Q: What does ML-r²SCAN give for Sc₂TiGe₆Pd₅ (#6)?
A: The interband ε2 (0.5 eV) is 57.

Q: What does ML-r²SCAN give for VSi3C3H2S2 (P3m1)?
A: The interband ε2 (0.5 eV) is 1.15.

Task: estimate the ML-r²SCAN result for HfTaMoIr (F-43m).
Answer: interband ε2 (0.5 eV) 34.4

Q: What does ML-r²SCAN give for Pd₃Al₄Ge (#166)?
A: The interband ε2 (0.5 eV) is 70.

Q: What does ML-r²SCAN give for Ca₉Si₁₄Ir₄₇ (#123)?
A: The interband ε2 (0.5 eV) is 76.

Task: estimate the ML-r²SCAN result for La₂IrPdP₂O₂ (#115).
Answer: interband ε2 (0.5 eV) 14.2

Task: estimate the ML-r²SCAN result for Mg2AuSn4 (R-3m).
Answer: interband ε2 (0.5 eV) 102

Q: What does ML-r²SCAN give for Ta₃LuC (#63)?
A: The interband ε2 (0.5 eV) is 54.

Q: What does ML-r²SCAN give for CaMg₃Ge₄ (#123)?
A: The interband ε2 (0.5 eV) is 65.

Task: estimate the ML-r²SCAN result for Y3InSn2 (C2/c).
Answer: interband ε2 (0.5 eV) 48

Q: What does ML-r²SCAN give for Mg₆O (#162)?
A: The interband ε2 (0.5 eV) is 83.

Task: estimate the ML-r²SCAN result for La₆Cu₁₃AgSb₃ (#12).
Answer: interband ε2 (0.5 eV) 60

Task: estimate the ML-r²SCAN result for hcp Er.
Answer: interband ε2 (0.5 eV) 23.4

Task: estimate the ML-r²SCAN result for NdPt₂Zn (#67).
Answer: interband ε2 (0.5 eV) 55

Q: What does ML-r²SCAN give for PrW4P12 (Im-3)?
A: The interband ε2 (0.5 eV) is 20.0.

Task: estimate the ML-r²SCAN result for Ca₅In₂Ge (#140).
Answer: interband ε2 (0.5 eV) 29.2